Estimated by a model fitted to DFT

When P occupying one Si site immediately neighbouring Sc at a site normally held by Zr in zircon (ZrSiO4) is calculated with estimated HSE06 (remark: shallow levels aren't counted), the transition level above valence band (+1/0) is 0.2 eV.
When a single H interstitial as a nearest neighbour of an extra Cr atom between lattice sites in tetragonal SrTiO3 in I4/mcm is calculated with ML-predicted HSE06 (remark: shallow levels aren't counted), the position of the +2/+1 level above the VBM is 3.05 eV.
We ran ML-HSE06 on a vacancy of O next to interstitial Mn in anatase TiO2 in I41/amd and found that its binding energy of the complex formed via v_O(+2) + Mn_i(+1) → v_O–Mn_i(+3) is 0.2 eV.
When a vacancy left by a missing N atom in the first coordination shell of a single F interstitial in wurtzite GaN is calculated with ML-predicted HSE06, the binding energy at E_F = the valence band's top is 1.79 eV.